Compound	Theory	Remark	Conduction-band offset (In0.875Ga0.125P minus Al0.25Ga0.75As) [eV]
Al0.25Ga0.75As/In0.875Ga0.125P, (001) orientation, at the in-plane lattice constant of InP	ML-HSE06 with spin–orbit coupling	this method failed a lab check	-0.1